crystal  space group  case  theory  result
Mg3Mn2Ga4S14  Pa-3, no. 205  -  ML-r2SCAN+rVV10  κL (avg., isotopically pure, 300 K, r2SCAN-BTE) 2.31 W/m-K
In(SeH)Se  Pna2_1, no. 33  temperature: 300  ML-r2SCAN+rVV10  κL (avg., isotopically pure, 300 K, r2SCAN-BTE) 2.17 W/m-K
Sr23PtNb4O32  Cm, no. 8  300 K  ML-r²SCAN  monoisotopic lattice thermal conductivity 2.05 W/m-K
AgMgCrF6  P-31c, no. 163  300 K  ML-r²SCAN  monoisotopic lattice thermal conductivity 2.06 W/m-K
CuBTeS  Cc  at 300 K  ML-r²SCAN  monoisotopic lattice thermal conductivity 8.2 W/m-K
Ba4ZrSe6  R-3c, no. 167  300 K  ML-r2SCAN+rVV10  monoisotopic lattice thermal conductivity 1.19 W/m-K
Sr9As4S12O55  C2/c  at 300 K  ML-r²SCAN  monoisotopic lattice thermal conductivity 0.73 W/m-K
NaZn2(BO3)Br2  R32, no. 155  300 K  ML-r²SCAN  monoisotopic lattice thermal conductivity 1.21 W/m-K
Rb2MgZn2Se4  C2/m, no. 12  300 K  ML-r2SCAN+rVV10  monoisotopic lattice thermal conductivity 1.11 W/m-K
GeBe2S3  Cc, no. 9  -  ML-r²SCAN  κL (avg., isotopically pure, 300 K, r2SCAN-BTE) 14.0 W/m-K
MgYCrO4  P1, no. 1  300 K  ML-r2SCAN+U  monoisotopic lattice thermal conductivity 8.7 W/m-K
Nb2Co2InBi  I-42d, no. 122  temperature: 300  ML-r2SCAN+rVV10  κL (avg., isotopically pure, 300 K, r2SCAN-BTE) 13.6 W/m-K
K3SbSe4  R3c, no. 161  300 K  ML-r2SCAN+rVV10  monoisotopic lattice thermal conductivity 0.323 W/m-K
K2Ge2Se3  C2/m  at 300 K  ML-r2SCAN+rVV10  monoisotopic lattice thermal conductivity 1.03 W/m-K
La2MgTiO6  C2/c, no. 15  300 K  ML-r²SCAN  monoisotopic lattice thermal conductivity 3.3 W/m-K
RbLiZn2Cd2In2Te8  C2, no. 5  -  ML-r²SCAN  κL (avg., isotopically pure, 300 K, r2SCAN-BTE) 0.89 W/m-K
NaScO2  C2/c, no. 15  300 K  ML-r²SCAN  monoisotopic lattice thermal conductivity 8.3 W/m-K
AlIn(BO3)2  R-3  at 300 K  ML-r2SCAN+U  monoisotopic lattice thermal conductivity 18.9 W/m-K
RaLi4Cr8Ga2Se18  R3, no. 146  300 K  ML-r²SCAN  monoisotopic lattice thermal conductivity 2.78 W/m-K
MgMn(CO3)2  R-3, no. 148  300 K  ML-r2SCAN+U  monoisotopic lattice thermal conductivity 8.5 W/m-K
Ba2Zn2As2O  C2/m  at 300 K  ML-r²SCAN  monoisotopic lattice thermal conductivity 2.37 W/m-K
double perovskite La2ZnPtO6  -  temperature: 300  ML-r²SCAN  κL (avg., isotopically pure, 300 K, r2SCAN-BTE) 4.0 W/m-K
Li2Ca4CdInP5  I-42d, no. 122  temperature: 300  ML-r²SCAN  κL (avg., isotopically pure, 300 K, r2SCAN-BTE) 2.13 W/m-K
CaAg4Te2PbSe2  P-1, no. 2  300 K  ML-r2SCAN+rVV10  monoisotopic lattice thermal conductivity 0.36 W/m-K